Estimates for ideal, clean interfaces

ML-estimated r²SCAN+rVV10 run on orthorhombic strontium bismuth tantalate (100) with a cubic Ba3SnO(100) overlayer (remark: this method failed a lab check: work of separation) finished: W_sep = 1.8 J/m^2
ML-estimated r²SCAN+rVV10 run on Fm-3m PrH2(111) on Cmc21 Ag2GeS3(100) (remark: this method failed a lab check: work of separation) finished: W_sep = 1.33 J/m^2
ML-estimated r²SCAN+rVV10 run on antifluorite diiridium phosphide (110) with a WC-type zirconium monotelluride (10-10) overlayer finished: W_sep = 1.39 J/m^2
ML-estimated r²SCAN+rVV10 run on nickel(001)/rhenium trioxide-structured rhenium trioxide (110) interface (remark: this method has passed no lab check, and failed one on pairs that react) finished: W_sep = 1.38 J/m^2
ML-estimated r²SCAN+rVV10 run on wurtz-stannite Cu2HgSiSe4(010) with a hexagonal boron nitride (0001) overlayer finished: W_sep = 0.29 J/m^2
ML-estimated r²SCAN+rVV10 run on cubic sodium chloride (110) with a cubic gallium nitride (110) overlayer finished: W_sep = 0.73 J/m^2
ML-estimated r²SCAN+rVV10 run on 413 MAX phase AlTi4N3(0001) with a titanium disilicide (001) [Fddd] overlayer finished: W_sep = 4.5 J/m^2
ML-estimated r²SCAN+rVV10 run on orthorhombic strontium stannate (001) with a L12 HfIr3(110) overlayer (remark: this method failed a lab check: work of separation) finished: W_sep = 2.8 J/m^2
ML-estimated r²SCAN+rVV10 run on Pnma Sr3GeO(100) on Amm2 BaTiO3(010) finished: W_sep = 1.03 J/m^2
ML-estimated r²SCAN+rVV10 run on I41/amd YSi2(001) on Pmmn Ag3Sn(100) finished: W_sep = 1.57 J/m^2
ML-estimated r²SCAN+rVV10 run on anti-ThCr2Si2-type Gd2BiO2(001) with a fcc gold(100) overlayer finished: W_sep = 2.7 J/m^2
ML-estimated r²SCAN+rVV10 run on cubic lithium chloride (100) with a rhombohedral sodium yttrium sulfide (10-14) overlayer finished: W_sep = 0.37 J/m^2
ML-estimated r²SCAN+rVV10 run on Im-3m Li(110) on Cmcm Hf3AlN(021) finished: W_sep = 1.98 J/m^2
ML-estimated r²SCAN+rVV10 run on P-31c Ti3O(10-10) on Pnma Sr2Si(100) (remark: this method failed a lab check: work of separation) finished: W_sep = 1.59 J/m^2
ML-estimated r²SCAN+rVV10 run on Pmmn TaNi3(010) on Pm-3m MgPd(110) finished: W_sep = 3.46 J/m^2
ML-estimated r²SCAN+rVV10 run on γ-Sr2GeSe4(100) with a monoclinic zirconium triselenide (001) overlayer finished: W_sep = 0.32 J/m^2
ML-estimated r²SCAN+rVV10 run on orthorhombic disilicon dinitride oxide (100) with a tetragonal Mo5Ge3(101) overlayer (remark: this method failed a lab check: work of separation) finished: W_sep = 2.99 J/m^2
ML-estimated r²SCAN+rVV10 run on orthorhombic scandium aluminate (100) with a zinc-blende aluminum antimonide (110) overlayer finished: W_sep = 0.91 J/m^2
ML-estimated r²SCAN+rVV10 run on orthorhombic Pd3S(001) with a monoclinic tantalum diantimonide (001) overlayer finished: W_sep = 3.1 J/m^2
ML-estimated r²SCAN+rVV10 run on Cmcm ZrGe2(010) on R-3c LaAlO3(01-12) (remark: this method failed a lab check: work of separation) finished: W_sep = 1.64 J/m^2
ML-estimated r²SCAN+rVV10 run on hexagonal molybdenum disulfide (0001) with a cubic HfW2(111) overlayer (remark: this method failed a lab check: work of separation) finished: W_sep = 2.56 J/m^2
ML-estimated r²SCAN+rVV10 run on Pnma Ni2Si(101) on R-3m RbNdSe2(0001) (remark: this method failed a lab check: work of separation) finished: W_sep = 0.5 J/m^2
ML-estimated r²SCAN+rVV10 run on trigonal hafnium disulfide (0001) with a delafossite PtCoO2(01-12) overlayer (remark: this method failed a lab check: work of separation) finished: W_sep = 0.71 J/m^2
ML-estimated r²SCAN+rVV10 run on Fm-3m TaN(100) on Pm-3m MgPd(100) finished: W_sep = 2.81 J/m^2
ML-estimated r²SCAN+rVV10 run on hexagonal ruthenium(10-11) with a hcp osmium(0001) overlayer finished: W_sep = 6.44 J/m^2
ML-estimated r²SCAN+rVV10 run on bcc tungsten(110) with a tetragonal Hf3Si2(110) overlayer finished: W_sep = 5.3 J/m^2
ML-estimated r²SCAN+rVV10 run on tetragonal Zr3GeO8(001) with a CsCl-type NdZn(100) overlayer (remark: this method failed a lab check: work of separation) finished: W_sep = 2.87 J/m^2
ML-estimated r²SCAN+rVV10 run on hexagonal scandium diboride (0001) with a cubic ytterbium(111) overlayer finished: W_sep = 3.87 J/m^2
ML-estimated r²SCAN+rVV10 run on cubic HfW2(111) with a trigonal tantalum hemicarbide (0001) overlayer finished: W_sep = 6.75 J/m^2
ML-estimated r²SCAN+rVV10 run on orthorhombic cesium lead bromide (010) with a cubic SrPd2(110) overlayer (remark: this method failed a lab check: work of separation) finished: W_sep = 1.15 J/m^2
ML-estimated r²SCAN+rVV10 run on orthorhombic V3B4(001) with a fcc silver(110) overlayer finished: W_sep = 3.03 J/m^2
ML-estimated r²SCAN+rVV10 run on hexagonal sodium arsenide (10-10) with a monoclinic tantalum diarsenide (10-1) overlayer (remark: this method failed a lab check: work of separation) finished: W_sep = 0.76 J/m^2